Formula  Space group  System  Theory  Remark  Result
In0.3125Ga0.6875As0.375Sb0.625–In0.875Ga0.125As0.0625P0.9375 heterointerface grown on InAs(001)  -  -  ML-HSE06 with spin–orbit coupling  this method failed a lab check  electron barrier from the first layer into the second 0.0 eV
W4SnTe8  F-43m, no. 216  neutral vacant tellurium site, Te-rich limit  ML-r2SCAN+rVV10  -  formation energy 2.7 eV
a-Ge-Ta-O (cation ratio Ge:Ta = 81:19)  -  -  ML-DFT (r2SCAN)  a learned potential made the glass  static dielectric constant 8
cubic BP(110) covered by C15 HfMo2(100)  -  -  ML-r2SCAN+rVV10 with HSE06 band edges  this method failed a lab check  electron barrier 1.1 eV
monoclinic As2Te3(001) covered by cubic RuAl(110)  -  -  ML-r2SCAN+rVV10 with HSE06 band edges  this method failed a lab check  electron barrier 0.1 eV
PtIr  P63/mmc, no. 194  neutral vacant platinum site, Pt-rich limit  ML-DFT (r2SCAN)  -  formation energy 0.8 eV
Nb3V6Co10Ag5  I4/mmm, no. 139  -  ML-DFT (r2SCAN)  -  plasma frequency 2.5 eV
a-Ge-As-Sr-Te (19 at.% As, 16 at.% Sr and 15 at.% Te, balance Ge)  -  -  ML-r2SCAN with HSE06's shift  a learned potential made the glass; this method failed a lab check  estimated Tauc gap 0.7 eV
Ag2Al2Se3S  C2, no. 5  substitutional phosphorus on the sulfur site  an ML model of the study of a defect (r2SCAN, against HSE06's band edges)  further charges may be stable  defect's formation energy in mid-gap, under the growth that favours it 1.0 eV
Ta4CuGa  I422, no. 97  -  ML-DFT (r2SCAN)  -  formation energy -0.2 eV per atom
LaYC4(20-1) surface  C2/m, no. 12  -  ML-RPBE  -  adsorption energy of N by RPBE 0.0 eV
cubic C(100) covered by tetragonal V5Si3(100)  -  -  ML-r2SCAN+rVV10 with HSE06 band edges  this method failed a lab check  electron barrier 4.1 eV
WSb6O12  P21, no. 4  -  ML-hybrid DFT (HSE06)  -  electronic permittivity 4.5
Ca7SiGe4S17  Pnma  -  ML-DFT (r2SCAN)  without LO-TO splitting  highest zone-center phonon frequency 515 cm⁻¹
Ir(001) on top of diamond-type C(001)  -  -  ML-r2SCAN+rVV10  this method failed a lab check  work of separation 4.5 J/m²
Sr5LaZn6  Cmmm, no. 65  -  ML-DFT (r2SCAN)  -  plasma frequency 3.7 eV